{"formula": "AgCr5S8", "sg": "Cm", "case": "Sr on the Ag site", "xc": "an ML model of the study of a defect (r²SCAN+rVV10, against HSE06's band edges)", "remark": "further charges may be stable", "defect's formation energy in mid-gap, under the growth that favours it [eV]": 1.5}
{"formula": "HgCdTe2", "sg": "P3m1", "case": "Cd self-interstitial, growth conditions most conducive to defect formation", "xc": "ML-r²SCAN+rVV10 with HSE06 band edges", "remark": "further charges may be stable", "formation energy with Fermi level in mid gap [eV]": 0.9}
{"formula": "HgCd2Te3", "sg": "Cmc21", "case": "Hg vacancy, growth conditions most conducive to defect formation", "xc": "ML-r²SCAN+rVV10 with HSE06 band edges", "remark": "further charges may be stable", "formation energy with Fermi level in mid gap [eV]": 1.1}
{"formula": "orthorhombic perovskite bismuth indate", "sg": "Pna21", "case": "F on the O site, growth conditions most conducive to defect formation", "xc": "ML-r²SCAN with HSE06 band edges", "remark": "further charges may be stable", "formation energy with Fermi level in mid gap [eV]": 0.4}
{"formula": "Be3Te2Se", "sg": "I-4m2", "case": "interstitial Cu", "xc": "an ML model of the study of a defect (r²SCAN, against HSE06's band edges)", "remark": "further charges may be stable", "defect's formation energy in mid-gap, under the growth that favours it [eV]": 2.0}
{"formula": "lanthanum(III) oxide", "sg": "Ia-3", "case": "Se on the O site, growth conditions most conducive to defect formation", "xc": "ML-r²SCAN with HSE06 band edges", "remark": "further charges may be stable", "formation energy with Fermi level in mid gap [eV]": 2.1}
{"formula": "MgAl2SiAs4", "sg": "I-42m", "case": "Mg vacancy, growth conditions most conducive to defect formation", "xc": "ML-r²SCAN with HSE06 band edges", "remark": "further charges may be stable", "formation energy with Fermi level in mid gap [eV]": 1.8}
{"formula": "NaBr·2H2O", "sg": "P21/c", "case": "Na self-interstitial, growth conditions most conducive to defect formation", "xc": "ML-r²SCAN+rVV10 with HSE06 band edges", "remark": "further charges may be stable", "formation energy with Fermi level in mid gap [eV]": 0.8}